Output of a DFT surrogate (not calculations).

Q: What does ML-r2SCAN+rVV10 give for Ru(SeO4)2 (space group C2/m)?
A: The predicted band gap is 0.8 eV.

Q: What does ML-r2SCAN meta-GGA give for amorphous SrO-doped TeO2 (24 mol% SrO) (remark: a learned potential made the glass)?
A: The static dielectric constant is 18.

Q: What does ML-r2SCAN meta-GGA give for Sc2WN4 (space group P21/m, no. 11)?
A: The predicted band gap is 1.6 eV.

Task: estimate the ML-r2SCAN meta-GGA result for a stack with a mixed oxide of cesium (75%) and europium (25%) between amorphous SiO2 and amorphous HfO2 (remark: a learned potential made the glass; this method failed a lab check; the HfO2 is largely crystalline).
Answer: gate threshold voltage shift -1.87 V

Task: estimate the ML-HSE06 hybrid DFT result for Rb2K12Se7 (space group P-6, no. 174).
Answer: predicted band gap 2.7 eV

Task: estimate the ML-r2SCAN meta-GGA result for Pt2AuW (space group Immm, no. 71).
Answer: heat of formation -0.1 eV per atom

Q: What does ML-HSE06 + spin-orbit coupling give for a GaAs0.375Sb0.625/In0.375Ga0.625P heterostructure, strained to InAs0.75P0.25 (110) (remark: this method failed a lab check)?
A: The ΔEv (GaAs0.375Sb0.625 relative to In0.375Ga0.625P) is 0.6 eV.

Q: What does ML-r2SCAN with HSE06 band edges give for Cl on O's site in Li5NbO5 (space group C2/m) (in the growth that favours it most) (remark: further charges may be stable)?
A: The midgap formation energy is 0.5 eV.